Machine-learning estimates, not calculations

| crystal | theory | separation work [J/m2] |
|---|---|---|
| P63mc Ru7B3(10-10) on Ibam V6Si5(010) | ML-predicted r2SCAN+rVV10 | 5.56 |